Estimated by a model fitted to DFT

- m-ZrO2, Ba-on-Zr substitution and the F interstitial on neighbouring sites: ML-HSE06 E_B (neutral) 1.53 eV
- tetragonal SrTiO3, complex of Mg on the Ti site and Sb substituting for Sr: surrogate HSE06 complex binding energy, Mg_Ti(-2) + Sb_Sr(+3) → Mg_Ti–Sb_Sr(+1) 0.49 eV
- wurtzite AlN [P63mc], complex of arsenic in place of one nitrogen atom and a Sc_Al substitution: surrogate HSE06 binding energy (positive if they attract) (Fermi level at mid-gap) -0.05 eV
- zinc-blende GaAs, N_As-F_i complex: ML-estimated HSE06 binding energy for E_F pinned at the valence band's top 0.53 eV
- CuAu-I ordered InGaAs2, Ge on Ga's site next to Sn on Ga's site, an ordered alloy: surrogate HSE06 binding energy, neutral complex from neutral partners -0.28 eV
- β-Ga2O3 [C2/m], Al on the Ga sublattice paired with one Ta atom in place of a host Ga atom at nearest-neighbour distance: estimated HSE06 complex binding energy with E_F at mid-gap 0.03 eV
- rutile SnO2, Sr-on-Sn substitution immediately neighbouring Be substituting for Sn: surrogate HSE06 binding energy associated with Be_Sn(+1) + Sr_Sn(+1) → Be_Sn–Sr_Sn(+2) 1.79 eV
- 2H-WS2 [P63/mmc], Hf_W substitutional defect directly beside Se at a site normally held by S: estimated HSE06 binding energy (positive if they attract) (Fermi level at mid-gap) -0.03 eV
- 2H-WSe2 [P63/mmc], N at a site normally held by Se directly beside one B atom in place of a host W atom: ML-predicted HSE06 pair binding energy at total charge -1 -0.21 eV
- β-Si3N4, nearest-neighbour configuration of the Ga-on-N substitution and Mg occupying one Si site: ML-HSE06 Fermi-level-dependent binding energy at mid-gap 0.76 eV
- alpha-quartz SiO2 [P3221], substitutional Be on the Si sublattice paired with a V_O vacancy: ML-estimated HSE06 binding energy (attraction positive) for Be_Si(0) + v_O(+2) → Be_Si–v_O(+2) 2.54 eV
- wurtzite GaN, complex of the Ba_Ga substitutional defect and substitutional C on the Ga site at nearest-neighbour separation: ML-estimated HSE06 defect-pair binding energy for Ba_Ga(0) + C_Ga(+1) → Ba_Ga–C_Ga(+1) 1.6 eV